Machine-learning estimates, not calculations

Q: What does surrogate r²SCAN+rVV10 give for LaAsTe(001)/CaS(100)?
A: The work of separation is 0.8 J/m².

Task: estimate the surrogate r²SCAN+rVV10 result for Pn-3m Ag2O(100) on R-3c AlF3(10-14).
Answer: work of separation 0.9 J/m²